# ML estimates (not first-principles results)

[ML-DFT (r2SCAN)] PdInMgY2 [P4/mmm, no. 123]: luminous transmittance T_lum for a 10 nm thin film = 30.6 %
[ML-DFT (r2SCAN)] SrSi (strontium monosilicide) [Cmcm, no. 63]: luminous transmittance T_lum for a 10 nm thin film = 35.4 %
[ML-DFT (r2SCAN)] Sc6PSe5 [C2/m, no. 12]: luminous transmittance T_lum for a 10 nm thin film = 74.4 %
[ML-r2SCAN+rVV10] VSr4AsO [I4mm, no. 107]: luminous transmittance T_lum for a 10 nm thin film = 54.4 %
[ML-r2SCAN+U] MoRhO3 [Cmmm]: luminous transmittance T_lum for a 10 nm thin film = 56.0 %
[ML-DFT (r2SCAN)] SnCo4Pr [P6/mmm, no. 191]: luminous transmittance T_lum for a 10 nm thin film = 24.9 %
[ML-DFT (r2SCAN)] Zr9Ti3C8 [P4/mbm]: luminous transmittance T_lum for a 10 nm thin film = 29.5 %
[ML-DFT (r2SCAN)] Ti4GeB2P [P-6m2, no. 187]: luminous transmittance T_lum for a 10 nm thin film = 23.9 %
[ML-DFT (r2SCAN)] Y5Rh4Ge6 [Immm]: luminous transmittance T_lum for a 10 nm thin film = 29.6 %
[ML-DFT (r2SCAN)] Ga3In5MgTh [Cmmm, no. 65]: luminous transmittance T_lum for a 10 nm thin film = 14.2 %
[ML-DFT (r2SCAN)] Pd3S4 [Fd-3m, no. 227]: luminous transmittance T_lum for a 10 nm thin film = 24.7 %
[ML-DFT (r2SCAN)] Sn5In2Ga [I4/mmm]: luminous transmittance T_lum for a 10 nm thin film = 11.1 %